Q: What does ML-r2SCAN meta-GGA give for tetragonal CaV₄ intermetallic in No. 127?
A: The bulk modulus B0 is 60 GPa.

Task: estimate the ML-r2SCAN meta-GGA result for tetragonal Au2 O4 P1 Rb1 in No. 122.
Answer: bulk modulus B0 27.8 GPa

Q: What does ML-r2SCAN meta-GGA give for Mn5Ti2 in C2/c?
A: The bulk modulus B0 is 79 GPa.

Task: estimate the ML-DFT (PBEsol) result for Hf15Fe2Si11C3 in Pmmm.
Answer: bulk modulus B0 170 GPa

Q: What does ML-r2SCAN+rVV10 give for triclinic lithium zinc tin antimonide (Li₆Zn₅SnSb₄) in No. 1?
A: The bulk modulus B0 is 47.3 GPa.

Q: What does ML-r2SCAN+rVV10 give for tetragonal cerium tin telluride (CeSnTe) in No. 129?
A: The bulk modulus B0 is 55 GPa.

Q: What does ML-r2SCAN meta-GGA give for trigonal Ba1 O8 Si1 V2 in No. 147?
A: The bulk modulus B0 is 45.4 GPa.

Task: estimate the ML-r2SCAN meta-GGA result for tetragonal In1 La1 O3 Sn1 Sr2 in No. 129.
Answer: bulk modulus B0 64 GPa

Task: estimate the ML-r2SCAN meta-GGA result for monoclinic strontium calcium silicide (SrCa₂Si₆) in No. 12.
Answer: bulk modulus B0 61 GPa

Q: What does ML-r2SCAN meta-GGA give for tetragonal tin zirconium oxide (SnZr₂O₆) in No. 96?
A: The bulk modulus B0 is 190 GPa.

Q: What does ML-r2SCAN meta-GGA give for tetragonal lanthanum tantalum silicide (LaTaSi) in No. 129?
A: The bulk modulus B0 is 79 GPa.

Task: estimate the ML-r2SCAN meta-GGA result for orthorhombic Cu₃Ni₂Ag intermetallic in No. 43.
Answer: bulk modulus B0 163 GPa

Q: What does ML-r2SCAN+rVV10 give for Sn4H8Cl3MoO2 in P-1?
A: The bulk modulus B0 is 15.6 GPa.

Task: estimate the ML-r2SCAN meta-GGA result for Zr4ZnSn in P4/mcc.
Answer: bulk modulus B0 107 GPa

Q: What does ML-r2SCAN+rVV10 give for trigonal Ca3 S2 Se2 Sn1 in No. 144?
A: The bulk modulus B0 is 51.2 GPa.

Task: estimate the ML-r2SCAN meta-GGA result for triclinic Al1 Bi23 Ge2 O40 in No. 1.
Answer: bulk modulus B0 50.0 GPa